Estimates for ideal, clean interfaces

{"formula": "Zr(0001) on SrMoO3(110) (cubic perovskite structure)", "xc": "surrogate r2SCAN+rVV10", "remark": "this method has passed no lab check, and failed one on pairs that react", "separation work [J/m2]": 3.29}
{"formula": "hexagonal Be(0001) grown on cubic NiSi2(111)", "xc": "surrogate r2SCAN+rVV10", "ideal work of separation (W_sep) [J/m2]": 2}
{"formula": "Pm-3m PrHg(110) on I-42d ZnGeAs2(110)", "xc": "surrogate r2SCAN+rVV10", "remark": "this method failed a lab check: work of separation", "ideal work of separation (W_sep) [J/m2]": 1.83}
{"formula": "P6/mmm YSi2(10-11) on R-3m RbDyO2(0001)", "xc": "surrogate r2SCAN+rVV10", "remark": "this method failed a lab check: work of separation", "ideal work of separation (W_sep) [J/m2]": 0.29}